Machine-learning estimates, not calculations

- alpha-Al2O3 (R-3c), Cl on O's site next to Sc on Al's site: ML-HSE06 (remark: shallow levels aren't counted) acceptor level (0/-) above E_v 7.26 eV
- α-quartz SiO2 (P3221, #154), iron-fluorine pair (Fe_i–F_i): ML-predicted HSE06 (remark: shallow levels aren't counted) donor level (+/0) above E_v 2.81 eV